Ce₉GaOs₂Au [P2/m, No. 10]
functional: ML-DFT-r2SCAN
ρ × λ (worst axis): 41.7 ×10⁻¹⁶ Ω m²